Estimates for ideal, clean interfaces

According to ML-predicted r2SCAN+rVV10, hexagonal hafnium diboride (10-11) on a hexagonal Ti2AlC(0001) substrate has a work of separation per unit area of 4.21 J/m².
According to ML-predicted r2SCAN+rVV10, Pm-3m SmRh(110) on Pm-3m SrTl(110) has a work of separation per unit area of 1.69 J/m².
At the ML-predicted r2SCAN+rVV10 level, monoclinic Pt3Si(10-1) on a monoclinic Ba2ZnO3(001) substrate (remark: this method failed a lab check: work of separation) shows a work of separation per unit area of 1.93 J/m².
According to ML-predicted r2SCAN+rVV10, cubic Ti3AlC(100) on a tetragonal dimolybdenum boride (211) substrate has a work of separation per unit area of 4.53 J/m².
According to ML-predicted r2SCAN+rVV10, rhombohedral boron(01-12) on a cubic terbium nitride (100) substrate has a work of separation per unit area of 3.39 J/m².
At the ML-predicted r2SCAN+rVV10 level, cubic V3Sb(110) on an orthorhombic Si2CN4(100) substrate (remark: this method failed a lab check: work of separation) shows a work of separation per unit area of 3.16 J/m².
At the ML-predicted r2SCAN+rVV10 level, Fm-3m Pt(110) on Fm-3m CoSi2(111) shows a work of separation per unit area of 4.43 J/m².
According to ML-predicted r2SCAN+rVV10, cubic vanadium(100) on an orthorhombic zirconium monosilicide (010) substrate has a work of separation per unit area of 3.64 J/m².
At the ML-predicted r2SCAN+rVV10 level, Ir(111) on Mo2N(100) (anti-anatase structure) (remark: this method has passed no lab check, and failed one on pairs that react) shows an interface separation energy of 4.23 J/m².
According to ML-predicted r2SCAN+rVV10, cubic tantalum(111) on a cubic LuIr2(111) substrate has a work of separation per unit area of 5.32 J/m².
At the ML-predicted r2SCAN+rVV10 level, orthorhombic BaAg2(011) on a rhombohedral molybdenum diboride (01-12) substrate shows a work of separation per unit area of 1.91 J/m².
At the ML-predicted r2SCAN+rVV10 level, trigonal tantalum hemicarbide (0001) on a monoclinic SrBiO3(011) substrate (remark: this method failed a lab check: work of separation) shows a work of separation per unit area of 3.8 J/m².
According to ML-predicted r2SCAN+rVV10, hexagonal ruthenium(10-11) on a rhombohedral diyttrium carbide (0001) substrate has a work of separation per unit area of 3.71 J/m².
At the ML-predicted r2SCAN+rVV10 level, cubic calcium sulfide (100) on an orthorhombic indium monosulfide (100) substrate shows a work of separation per unit area of 0.5 J/m².
At the ML-predicted r2SCAN+rVV10 level, Fm-3m ThSe(100) on Pa-3 PdAs2(110) shows a work of separation per unit area of 2 J/m².
According to ML-predicted r2SCAN+rVV10, cubic carbon(100) on a trigonal BaMg2As2(10-11) substrate has a work of separation per unit area of 1.37 J/m².
According to ML-predicted r2SCAN+rVV10, hexagonal titanium aluminum carbide 312 (0001) on a hexagonal BaAgP(0001) substrate (remark: this method failed a lab check: work of separation) has a work of separation per unit area of 0.85 J/m².
According to ML-predicted r2SCAN+rVV10, monoclinic Pt3Si(11-1) on a tetragonal bismuth oxyiodide (001) substrate (remark: this method failed a lab check: work of separation) has a work of separation per unit area of 0.58 J/m².
At the ML-predicted r2SCAN+rVV10 level, orthorhombic BaPd(010) on a cubic trichromium silicide (100) substrate shows a work of separation per unit area of 2.06 J/m².
According to ML-predicted r2SCAN+rVV10, cubic cobalt monosilicide (100) on a cubic TiW(100) [bcc (100)] substrate has a work of separation per unit area of 4.64 J/m².
At the ML-predicted r2SCAN+rVV10 level, cubic PdGa(110) on a hexagonal Nb4AlC3(0001) substrate shows a work of separation per unit area of 3.7 J/m².
According to ML-predicted r2SCAN+rVV10, orthorhombic V3B4(001) on an orthorhombic platinum digermanide (110) substrate has a work of separation per unit area of 3.58 J/m².
According to ML-predicted r2SCAN+rVV10, tetragonal dititanium nitride (110) on a hexagonal LaGa2(0001) substrate has a work of separation per unit area of 3.26 J/m².
At the ML-predicted r2SCAN+rVV10 level, orthorhombic sodium tetrafluoroaluminate (010) on a rhombohedral boron(11-20) substrate shows a work of separation per unit area of 0.59 J/m².
At the ML-predicted r2SCAN+rVV10 level, orthorhombic cesium peroxide (011) on a tetragonal scandium phosphate (110) substrate shows a work of separation per unit area of 0.43 J/m².
At the ML-predicted r2SCAN+rVV10 level, hexagonal titanium(10-11) on a hexagonal osmium(0001) substrate shows a work of separation per unit area of 5.91 J/m².
According to ML-predicted r2SCAN+rVV10, cubic rhodium silicide (110) on a tetragonal copper indium sulfide (110) substrate (remark: this method failed a lab check: work of separation) has a work of separation per unit area of 1.19 J/m².
At the ML-predicted r2SCAN+rVV10 level, P6322 Ni3N(0001) on Fddd TiGe2(010) shows a work of separation per unit area of 3.49 J/m².
At the ML-predicted r2SCAN+rVV10 level, C2/m Ta2Te3(20-1) on Fm-3m MgS(100) (remark: this method failed a lab check: work of separation) shows a work of separation per unit area of 0.27 J/m².
At the ML-predicted r2SCAN+rVV10 level, tetragonal ditantalum silicide (101) on a cubic cobalt(111) substrate shows a work of separation per unit area of 4.12 J/m².
At the ML-predicted r2SCAN+rVV10 level, cubic MgCu2(111) on a cubic Nb3Te(111) substrate shows a work of separation per unit area of 3.17 J/m².
At the ML-predicted r2SCAN+rVV10 level, tetragonal CdZnTe2(100) [zincblende (110)] on a tetragonal barium hydride chloride (001) substrate shows a work of separation per unit area of 0.3 J/m².